Surrogate-model predictions for materials that may not exist (not simulated directly):

ML-RPBE gives the (10$\bar{1}$0) SnCoY surface (space group P$\bar{6}$2m) an adsorption energy of Cl by RPBE of -2.4 eV. ML-DFT-r2SCAN gives the (111) rock salt ScO surface an adsorption energy of O by r2SCAN of -3.4 eV.